Surrogate-model predictions

cubic KCl(110)/orthorhombic Bi2S3(100)
functional: surrogate r²SCAN+rVV10
interface separation energy: 0.26 J/m²

hexagonal Ru(0001)/cubic OsSi(100)
functional: surrogate r²SCAN+rVV10
remark: this method failed a lab check: work of separation
interface separation energy: 4.94 J/m²

tetragonal HfH2(101)/cubic K2Te(110)
functional: surrogate r²SCAN+rVV10
remark: this method failed a lab check: work of separation
interface separation energy: 0.49 J/m²

orthorhombic Pd3B(001)/cubic FeSi(110)
functional: surrogate r²SCAN+rVV10
remark: this method failed a lab check: work of separation
interface separation energy: 3.54 J/m²

tetragonal AlGaAs2(100) [zincblende (110)]/cubic Si(110)
functional: surrogate r²SCAN+rVV10
interface separation energy: 2.64 J/m²

I4/mmm Na4OI2(001) on R3m Ga3PO7(11-20)
functional: surrogate r²SCAN+rVV10
interface separation energy: 0.94 J/m²

Pm-3m TmTl(110) on P3221 SiO2(10-10)
functional: surrogate r²SCAN+rVV10
remark: this method failed a lab check: work of separation
interface separation energy: 2.98 J/m²

tetragonal HfSiO4(101)/cubic Rb3AuO(110)
functional: surrogate r²SCAN+rVV10
interface separation energy: 1.11 J/m²

hexagonal Hf(10-10)/orthorhombic CuTe(001)
functional: surrogate r²SCAN+rVV10
interface separation energy: 1.92 J/m²

Fm-3m ThN(100) on C2/m Sc2Si2O7(110)
functional: surrogate r²SCAN+rVV10
remark: this method failed a lab check: work of separation
interface separation energy: 1.38 J/m²

hexagonal PtSn(10-11)/cubic SrZrO3(100)
functional: surrogate r²SCAN+rVV10
remark: this method failed a lab check: work of separation
interface separation energy: 1.34 J/m²

tetragonal Co2B(211)/monoclinic MoO2(10-1)
functional: surrogate r²SCAN+rVV10
interface separation energy: 1.8 J/m²

I4/mmm NbGa3(112) on P63mc ZnO(10-10)
functional: surrogate r²SCAN+rVV10
remark: this method failed a lab check: work of separation
interface separation energy: 1.57 J/m²

cubic TiW(111) [bcc (111)]/tetragonal Gd2BiO2(001)
functional: surrogate r²SCAN+rVV10
interface separation energy: 3.13 J/m²

Pm-3m Ti3AlN(100) on Pm-3m LaZn(110)
functional: surrogate r²SCAN+rVV10
interface separation energy: 2.15 J/m²

cubic BaNbO3(100)/cubic La(110)
functional: surrogate r²SCAN+rVV10
interface separation energy: 2.52 J/m²

P63/mmc Er(10-10) on R-3c LaAlO3(01-12)
functional: surrogate r²SCAN+rVV10
remark: this method failed a lab check: work of separation
interface separation energy: 2.13 J/m²

Rh(001)/ζ-Fe2N-structured V2C(110) interface
functional: surrogate r²SCAN+rVV10
remark: this method has passed no lab check, and failed one on pairs that react
work of interfacial separation per unit area: 5.53 J/m²

tetragonal FePt(001)/cubic CoAl(110)
functional: surrogate r²SCAN+rVV10
interface separation energy: 4.55 J/m²

Tl(0001)/FeB-structured TiB(101) interface
functional: surrogate r²SCAN+rVV10
remark: this method has passed no lab check, and failed one on pairs that react
work of interfacial separation per unit area: 1.77 J/m²

Pm-3m LaCd(100) on Pm-3m NdCd(111)
functional: surrogate r²SCAN+rVV10
interface separation energy: 1.96 J/m²

hexagonal YbSi2(11-20)/hexagonal CaAgAs(0001)
functional: surrogate r²SCAN+rVV10
remark: this method failed a lab check: work of separation
interface separation energy: 1 J/m²

Pm-3m MgPd(100) on P21/c LaVO4(010)
functional: surrogate r²SCAN+rVV10
remark: this method failed a lab check: work of separation
interface separation energy: 1.1 J/m²

monoclinic MoO2(010)/tetragonal Sn(100)
functional: surrogate r²SCAN+rVV10
interface separation energy: 0.65 J/m²

P6/mmm NbAu2(10-10) on P4/mmm BaNb7O9(001)
functional: surrogate r²SCAN+rVV10
interface separation energy: 2.41 J/m²

I41/amd Sn(110) on F-43m InAs(110)
functional: surrogate r²SCAN+rVV10
remark: this method failed a lab check: work of separation
interface separation energy: 0.92 J/m²

P63/mmc Be(10-10) on Cmce LaOS(110)
functional: surrogate r²SCAN+rVV10
remark: this method failed a lab check: work of separation
interface separation energy: 1.01 J/m²

tetragonal In(101)/orthorhombic CsCuO(010)
functional: surrogate r²SCAN+rVV10
remark: this method failed a lab check: work of separation
interface separation energy: 0.35 J/m²

F-43m CdTe(110) on P21/c Ag2SiS3(001)
functional: surrogate r²SCAN+rVV10
interface separation energy: 0.32 J/m²

P21/m TaSe3(001) on Cmc21 HfGeTe4(010)
functional: surrogate r²SCAN+rVV10
remark: this method failed a lab check: work of separation
interface separation energy: 0.22 J/m²

cubic YbHg(100)/trigonal Ti3O(10-11)
functional: surrogate r²SCAN+rVV10
interface separation energy: 2.68 J/m²

cubic LuMg(100)/cubic LaN(100)
functional: surrogate r²SCAN+rVV10
remark: this method failed a lab check: work of separation
interface separation energy: 2.7 J/m²